| crystal | symmetry | case | functional | remark | result |
|---|---|---|---|---|---|
| Hg2CdSe3 | Cc, monoclinic | interstitial hydrogen | an ML model of the study of a defect (r2SCAN+rVV10, against HSE06's band edges) | further charges may be stable | defect formation enthalpy at mid-gap E_F under the growth conditions most favourable to the defect 0.78 eV |
| CoGeO3 | R-3 | - | ML-HSE06, on the structure from r2SCAN+U | - | clamped-ion dielectric permittivity ε(∞) 4.02 |